Rough figures, taken from calculations and perturbed at random

crystal  system  method  remark  migration barrier (in all three dimensions) [eV]
zinc-blende ZnTe  interstitial La atoms in the +3 charge state  approximate r2SCAN  The r2SCAN search in the smaller supercell gave a path whose top lies 0.3 eV above this path's highest saddle in that same cell  0.42